Surrogate-model predictions for possibly hypothetical materials (not first-principles results)

| formula | symmetry | system | method | surface energy [J/m²] |
|---|---|---|---|---|
| trigonal InTa₆Te₃Se₅ | P-3m1 | (10-11) slab | ML-r2SCAN meta-GGA | 0.5 |
| SrZn4In3Ni | I4/mmm | (105) surface | ML-DFT-LDA | 0.9 |
| rhombohedral CaMg(TiO₃)₂ | R-3 | (01-12) slab | ML-r2SCAN meta-GGA | 1.1 |
| tetragonal V₄FeRu | P4/mmm | (312) slab | ML-r2SCAN meta-GGA | 3.0 |
| trigonal AgSi₃₆N₃₆ | P-3m1 | (10-11) slab | ML-r2SCAN meta-GGA | 2.2 |
| rhombohedral Mg₂Zn₁₂In₂Ga₂P₆S₁₁ | R3m | (11-23) slab | ML-r2SCAN+rVV10 | 0.9 |
| hexagonal InPdCd | P-62m | (11-20) slab | ML-r2SCAN meta-GGA | 0.9 |
| monoclinic HfW₅C₃ | C2/m | (20-1) slab | ML-r2SCAN meta-GGA | 2.6 |